Properties predicted by machine learning for real and hypothetical materials (not simulated directly).

[ML-r²SCAN+rVV10] Ni2GeTe3 (space group Imm2), (010) face: work function = 4.80 eV
[ML-r²SCAN+rVV10 with HSE06 band edges] hexagonal Zn(0001)/cubic MgSe2(100) interface (remark: this method failed a lab check): electron barrier = 1.30 eV
[an ML model of the study of a defect (r²SCAN+rVV10, against HSE06's band edges)] W3TeS5 (space group Cmc2_1), H interstitial defect (remark: further charges may be stable): defect's formation energy in mid-gap, under the growth that favours it = 1.83 eV
[ML-HSE06 + SOC] junction between Al0.875Ga0.125As0.0625Sb0.9375 and AlAs0.75Sb0.25 (substrate: GaAs(001)) (remark: this method failed a lab check): electron barrier from the first layer into the second = 0.05 eV
[ML-r2SCAN meta-GGA] CeVSe3 (space group Cmcm): predicted band gap = 0.00 eV
[ML-r²SCAN+rVV10] Rb2ThSeS2 (space group C2/m): electron effective mass = 1.07 m_e
[ML-HSE06 + SOC] junction between In0.25Ga0.75P and GaP0.9375Sb0.0625 (substrate: AlAs(001)) (remark: this method failed a lab check): hole barrier from the first layer into the second = -0.22 eV
[ML-r2SCAN meta-GGA] V2ReCo (space group P42/mmc): predicted band gap = 0.00 eV
[ML-DFT (PBEsol)] Ca2Sc3Cu9B (space group I-4): bulk modulus = 91 GPa
[ML-r2SCAN meta-GGA] W3V on amorphous HfO2 (remark: a learned potential made the glass; this method failed a lab check): effective work function = 3.83 eV
[ML-r2SCAN meta-GGA] Y2PtCuAg4 (space group Pm-3m): plasma frequency = 4.80 eV
[ML-r²SCAN+rVV10 with HSE06 band edges] orthorhombic ZnSb(100) on a cubic ZnSe(100) substrate: valence offset (film less substrate) = 1.25 eV
[ML-HSE06 hybrid DFT] zirconium(II) iodide (space group P2_1/m), O incorporated on the I sublattice (remark: further charges may be stable): transition level above valence band (0/-1) = 0.54 eV
[ML-r²SCAN+rVV10] AuCu3-type TmIn3(100) on orthorhombic CaSc2O4(001) (remark: this method failed a lab check): work of separation = 1.37 J/m²
[ML-r2SCAN meta-GGA] Ag6Au5Te (space group Immm), (114) face: surface energy = 0.69 J/m2
[ML-r2SCAN meta-GGA] Ba3Sr4S7 (space group Immm): electronic permittivity by r2SCAN = 4.35
[ML-r2SCAN meta-GGA] TaB deposited on GaAs(100): interface energy = 2.04 J/m²
[ML-r2SCAN meta-GGA] Tc3Ni8H8 (space group Pc): bulk modulus = 214 GPa
[ML-r²SCAN+rVV10 with HSE06 band edges] AgMg(110) on top of β-gallia-structured Al2O3(100): electron barrier = 1.91 eV
[ML-HSE06 hybrid DFT] Ba2MgTeO6 (space group I4/m), (100) face, from the bulk band edges: ionization potential = 7.36 eV
[ML-r2SCAN meta-GGA] 20.5Ga2O3·38.5SrO·33.3SnO2·7.7Al2O3 glass (remark: a learned potential made the glass): static dielectric constant = 12.1
[ML-r²SCAN+rVV10] 59.1BaO·25.8Al2O3·15.1CaO glass (remark: a learned potential made the glass): formation energy = -3.17 eV/atom
[ML-r²SCAN+rVV10] ScAsS3 (space group P-1): shear modulus = 17.0 GPa
[ML-HSE06 hybrid DFT] Sr6YRh(BO3)6 (space group R-3), F incorporated on the O sublattice (remark: further charges may be stable): transition level above valence band (0/-1) = 3.86 eV